{"formula": "Ag(111)/single-layer Sb2Te3 contact", "xc": "ML-r2SCAN+rVV10 with HSE06 band edges", "remark": "this method failed a lab check", "Schottky barrier to the conduction band [eV]": -0.32}
{"formula": "Ag(110)/single-layer SnS2 contact", "xc": "ML-r2SCAN+rVV10 with HSE06 band edges", "remark": "this method failed a lab check", "Schottky barrier to the conduction band [eV]": 0.14}
{"formula": "Ni(111)/single-layer GeSe contact", "xc": "ML-r2SCAN+rVV10 with HSE06 band edges", "remark": "this method failed a lab check", "Schottky barrier to the conduction band [eV]": 0.88}
{"formula": "Mo(110)/single-layer MoTe2 contact", "xc": "ML-r2SCAN+rVV10 with HSE06 band edges", "remark": "this method failed a lab check", "Schottky barrier to the conduction band [eV]": 0.65}